Surrogate-model predictions

When vanadium at an interstitial site neighboring K at an interstitial site in cassiterite (SnO$_2$) is calculated with surrogate DFT-HSE06, the E$_{bind}$ (positive if bound) for neutral pair from neutral constituents is 0.29 eV.
We ran ML-estimated HSE06 on the Ti_Sn substitutional defect paired with the Hf_Sn substitutional defect at nearest-neighbour distance in tetragonal SnO and found that its binding energy (Fermi level at the conduction band's bottom) is 0.02 eV.
We ran estimated HSE06 on the 1NN complex of one Co atom in an interstitial position with La substituting for Y in bixbyite Y2O3 and found that its charge-conserving binding energy for La_Y(0) + Co_i(+3) → La_Y–Co_i(+3) is 0.13 eV.
When a carbon atom at an interstitial site beside lutetium substituting for hafnium in baddeleyite-type HfO2 is calculated with ML-estimated HSE06, the neutral-state association energy is 3.17 eV.
When Bi at a Ge site paired with Re replacing a Ge atom in diamond-cubic Ge in Fd-3m is calculated with estimated HSE06, the binding energy in the neutral charge state is 0.61 eV.
When Bi on C's site next to interstitial N in 4H-SiC in P63mc is calculated with ML-estimated HSE06, the pair binding energy (Bi_C(+1) + N_i(+1) → Bi_C–N_i(+2)) is -0.18 eV.
When Na at an interstitial site with interstitial Be as its nearest neighbour in HfZrO4 in Pc (an ordered alloy) is calculated with estimated HSE06, the binding energy associated with Be_i(-2) + Na_i(-1) → Be_i–Na_i(-3) is 0.53 eV.
We ran ML-HSE06 on the C_As-Y_Ga pair in zinc-blende GaAs in F-43m and found that its binding energy (positive if they attract) (Fermi level at the conduction band's bottom) is 0.31 eV.
We ran estimated HSE06 on Ge in place of one Sr atom next to a N_i interstitial in tetragonal SrTiO3 and found that its binding energy for Ge_Sr(+2) + N_i(-1) → Ge_Sr–N_i(+1) is 1.03 eV.
When a complex of the Hf_Ga substitutional defect and the Y_Ga substitutional defect at nearest-neighbour separation in β-Ga2O3 is calculated with surrogate HSE06, the binding energy (positive if they attract) (Hf_Ga(+1) + Y_Ga(0) → Hf_Ga–Y_Ga(+1)) is 0.07 eV.
We ran surrogate HSE06 on a complex of C at a Si site and interstitial Mn in silicon and found that its Fermi-level-dependent binding energy at the conduction band's bottom is 0.19 eV.
We ran estimated HSE06 on a complex of Pt at a Si site and a Si vacancy in zinc-blende SiGe in F-43m (an ordered alloy) and found that its binding energy (positive if they attract) (Pt_Si(0) + v_Si(0) → Pt_Si–v_Si(0)) is 0.82 eV.
When Be on the Al site next to interstitial F in α-Al2O3 is calculated with ML-HSE06, the binding energy with pair and constituents neutral is 1.38 eV.
When the first-neighbour pair formed by Ti at a site normally held by Ga and Ge substituting for Ga in α-GaN is calculated with estimated HSE06, the fixed-charge binding energy for Ge_Ga(+1) + Ti_Ga(0) → Ge_Ga–Ti_Ga(+1) is 0.04 eV.
We ran ML-estimated HSE06 on Si on the S site beside Nb at a W site in 2H-WS2 in P63/mmc and found that its binding energy in the neutral charge state is 0.2 eV.
We ran ML-estimated HSE06 on substitutional Ti on the In site and a single As atom replacing O side by side in bixbyite In2O3 in Ia-3 and found that its binding energy (attraction positive) for As_O(-1) + Ti_In(+1) → As_O–Ti_In(0) is 0.81 eV.
When a complex of scandium substituting for germanium and an oxygen interstitial in α-quartz GeO2 is calculated with ML-predicted HSE06, the reaction energy gain for Sc_Ge(0) + O_i(0) → Sc_Ge–O_i(0) is 1.77 eV.
When Sr at a site normally held by C adjacent to a single S atom replacing C in C in Fd-3m is calculated with ML-predicted HSE06, the binding energy in the neutral charge state is 6.67 eV.
We ran ML-HSE06 on a complex of As on the Si site and a H interstitial in β-Si3N4 and found that its energy lowering upon pairing, As_Si(+1) + H_i(-1) → As_Si–H_i(0) is 1.71 eV.
We ran surrogate HSE06 on the Nb_Ga-V_P pair in zinc-blende GaP and found that its fixed-charge binding energy (q = -3) is 1.44 eV.
We ran surrogate HSE06 on a single Se atom replacing P with the F_P substitutional defect as its nearest neighbour in zinc-blende InP in F-43m and found that its binding energy (positive if they attract) (Fermi level at the valence band's top) is -0.42 eV.
When a single W atom replacing In next to the As_O substitutional defect in crystalline InGaZnO4, with Ga and Zn ordered in rows is calculated with estimated HSE06, the binding energy for As_O(0) + W_In(+3) → As_O–W_In(+3) is 0.52 eV.
When Cl on O's site next to Ge on Zn's site in wurtzite ZnO in P63mc is calculated with estimated HSE06, the binding energy (Fermi level at the conduction band's bottom) is 0.05 eV.
When a nearest-neighbor pair of Sc substituting for Al and Lu substituting for Al in wurtzite AlN in P63mc is calculated with ML-HSE06, the neutral-state association energy is -0.05 eV.
When a nearest-neighbor pair of a Sr_Zr substitution and Sn substituting for Zr in m-ZrO2 is calculated with surrogate HSE06, the binding energy for all-neutral constituents is 0.52 eV.
When C at a site normally held by Si adjacent to Zn on the Si sublattice in alpha-quartz SiO2 is calculated with ML-HSE06, the complex binding energy for total charge -2 is 0.67 eV.